{"formula": "Pd(111) on top of C40-structured TaSi2(11−21)", "xc": "ML-r2SCAN+rVV10", "remark": "this method failed a lab check", "work of separation [J/m²]": 4.56}
{"formula": "Pb(001) on Zr-ended ZrB2(0001) (aluminium diboride structure)", "xc": "ML-r2SCAN+rVV10", "remark": "this method failed a lab check", "work of separation [J/m²]": 2.54}
{"formula": "Pd(111) on TaC(001) (rock salt structure)", "xc": "ML-r2SCAN+rVV10", "remark": "this method failed a lab check", "work of separation [J/m²]": 3.34}
{"formula": "Ni(001) on top of Sr-terminated cubic perovskite-structured SrVO3(001)", "xc": "ML-r2SCAN+rVV10", "remark": "this method failed a lab check", "work of separation [J/m²]": 1.36}
{"formula": "Ni(111) on top of Sc-terminated aluminium diboride-structured ScB2(0001)", "xc": "ML-r2SCAN+rVV10", "remark": "this method failed a lab check", "work of separation [J/m²]": 4.42}
{"formula": "Sn(100) on Ti-ended Ti2AlC(0001) (211 MAX structure)", "xc": "ML-r2SCAN+rVV10", "remark": "this method failed a lab check", "work of separation [J/m²]": 3.41}
{"formula": "Ir(001) on top of spinel-structured MgGa2O4(001)", "xc": "ML-r2SCAN+rVV10", "remark": "this method failed a lab check", "work of separation [J/m²]": 1.25}
{"formula": "Os(0001) on top of zabuyelite-structured Li2CO3(001)", "xc": "ML-r2SCAN+rVV10", "remark": "this method failed a lab check", "work of separation [J/m²]": 0.46}
{"formula": "Tl(0001) on top of CrB-structured TaB(111)", "xc": "ML-r2SCAN+rVV10", "remark": "this method failed a lab check", "work of separation [J/m²]": 1.68}
{"formula": "Rh(001) on Mo2N(001) (anti-anatase structure)", "xc": "ML-r2SCAN+rVV10", "remark": "this method failed a lab check", "work of separation [J/m²]": 4.41}
{"formula": "CuPd(110) on top of C-terminated tungsten carbide-structured WC(0001)", "xc": "ML-r2SCAN+rVV10", "remark": "this method failed a lab check", "work of separation [J/m²]": 4.64}
{"formula": "Au(001) on top of molybdenum disilicide-structured WSi2(101)", "xc": "ML-r2SCAN+rVV10", "remark": "this method failed a lab check", "work of separation [J/m²]": 2.84}
{"formula": "Pd(111) on top of K-terminated cubic perovskite-structured KMgF3(001)", "xc": "ML-r2SCAN+rVV10", "remark": "this method failed a lab check", "work of separation [J/m²]": 0.42}
{"formula": "Re(0001) on SiO2(0001) (quartz structure)", "xc": "ML-r2SCAN+rVV10", "remark": "this method failed a lab check", "work of separation [J/m²]": 0.33}
{"formula": "Au(111) on top of δ-MoN-structured MoN(10−10)", "xc": "ML-r2SCAN+rVV10", "remark": "this method failed a lab check", "work of separation [J/m²]": 1.68}
{"formula": "Pd(001) on top of fluorite-structured NiSi2(110)", "xc": "ML-r2SCAN+rVV10", "remark": "this method failed a lab check", "work of separation [J/m²]": 4.27}
{"formula": "K(110) on top of TiSi2(001) (C54 type)", "xc": "ML-r2SCAN+rVV10", "remark": "this method failed a lab check", "work of separation [J/m²]": 0.82}
{"formula": "CuAu(101) on top of fluorite-structured PbF2(111)", "xc": "ML-r2SCAN+rVV10", "remark": "this method failed a lab check", "work of separation [J/m²]": 0.62}
{"formula": "Bi(0001) on top of Ti-terminated 211 MAX-structured Ti2GaC(0001)", "xc": "ML-r2SCAN+rVV10", "remark": "this method failed a lab check", "work of separation [J/m²]": 1.96}
{"formula": "W(110) on top of BaO-terminated cubic perovskite-structured BaZrO3(001)", "xc": "ML-r2SCAN+rVV10", "remark": "this method failed a lab check", "work of separation [J/m²]": 1.01}
{"formula": "Pb(001) on top of MnP-structured PdSi(011)", "xc": "ML-r2SCAN+rVV10", "remark": "this method failed a lab check", "work of separation [J/m²]": 1.31}
{"formula": "Pt3Sn(111) on top of C(001) (diamond type)", "xc": "ML-r2SCAN+rVV10", "remark": "this method failed a lab check", "work of separation [J/m²]": 3.24}
{"formula": "Os(0001) on top of monazite-structured LaPO4(010)", "xc": "ML-r2SCAN+rVV10", "remark": "this method failed a lab check", "work of separation [J/m²]": 0.77}
{"formula": "In(101) on top of FeB-structured ZrSi(210)", "xc": "ML-r2SCAN+rVV10", "remark": "this method failed a lab check", "work of separation [J/m²]": 1.63}
{"formula": "CuZn(110) on top of rock salt-structured CaO(001)", "xc": "ML-r2SCAN+rVV10", "remark": "this method failed a lab check", "work of separation [J/m²]": 0.78}
{"formula": "TiN(001) on top of β-NaFeO2-structured LiGaO2(010)", "xc": "ML-r2SCAN+rVV10", "remark": "this method failed a lab check", "work of separation [J/m²]": 1.43}
{"formula": "Pt3Sn(111) on BaF2(110) (fluorite structure)", "xc": "ML-r2SCAN+rVV10", "remark": "this method failed a lab check", "work of separation [J/m²]": 0.48}
{"formula": "Au(001) on top of WC-terminated ζ-Fe2N-structured W2C(110)", "xc": "ML-r2SCAN+rVV10", "remark": "this method failed a lab check", "work of separation [J/m²]": 3.03}
{"formula": "Sn(100) on top of β-NaFeO2-structured MgSiN2(100)", "xc": "ML-r2SCAN+rVV10", "remark": "this method failed a lab check", "work of separation [J/m²]": 1.25}
{"formula": "Al(111) on TiC(110) (rock salt structure)", "xc": "ML-r2SCAN+rVV10", "remark": "this method failed a lab check", "work of separation [J/m²]": 3.90}
{"formula": "Sb(0001) on top of Ru-terminated caesium chloride-structured RuSi(111)", "xc": "ML-r2SCAN+rVV10", "remark": "this method failed a lab check", "work of separation [J/m²]": 1.37}
{"formula": "In(101) on top of ThH2-structured Pt2Si(112)", "xc": "ML-r2SCAN+rVV10", "remark": "this method failed a lab check", "work of separation [J/m²]": 2.07}